Estimated by a model fitted to DFT

crystal & functional & remark & ideal work of separation [J/m²] \\
\hline
AgMg (110) deposited on iridium oxide (101) (rutile type) & ML-r2SCAN+rVV10 & this method has passed no lab check, and failed one on pairs that react & 2.77 \\
magnesium (0001)/lithium oxide (111) interface & ML-r2SCAN+rVV10 & this method failed a lab check: work of separation & 0.46 \\
titanium disilicide (111) [Fddd]/Ta$_2$Ni (211) interface & ML-r2SCAN+rVV10 & - & 4.65 \\
P4/nmm ZrS(001) on Pm-3m ScF3(100) & ML-r2SCAN+rVV10 & this method failed a lab check: work of separation & 0.64 \\
trivanadium silicide (110)/tin dioxide (110) interface & ML-r2SCAN+rVV10 & this method failed a lab check: work of separation & 3.62 \\
tantalum nitride (10$\bar{1}$0) [P$\bar{6}$2m]/hafnium monosilicide (210) interface & ML-r2SCAN+rVV10 & - & 3.43 \\
Cmcm CrB(111) on Cmc21 Cs2Se3(010) & ML-r2SCAN+rVV10 & this method failed a lab check: work of separation & 1.04 \\
hafnium digermanide (001)/antimony telluride (0001) interface & ML-r2SCAN+rVV10 & this method failed a lab check: work of separation & 0.64 \\
MgPd (100)/iron rhodium (100) interface & ML-r2SCAN+rVV10 & - & 3.62 \\
tetragonal yttrium disilicide (001)/ruthenium dioxide (110) interface & ML-r2SCAN+rVV10 & - & 3.1 \\
zirconium monosilicide (010)/Sc$_4$C$_3$ (100) interface & ML-r2SCAN+rVV10 & this method failed a lab check: work of separation & 2.16 \\
CaMg$_2$Sb$_2$ (10$\bar{1}$1)/sodium sulfide (110) interface & ML-r2SCAN+rVV10 & - & 0.59 \\